Rough figures, taken from calculations and perturbed at random

Task: estimate the approximate r2SCAN result for Mn in interstitial configuration with charge +2 in monoclinic HfO2 (unpaired electrons: 3) (remark: If the spin changes on the way, to 5 unpaired electrons, the barrier in r2SCAN could be as low as 2.97 eV; If the spin changes on the way, to 5 unpaired electrons, the barrier in HSE06 could be as low as 2.69 eV).
Answer: long-range migration barrier (along [1 0 1]) 3.41 eV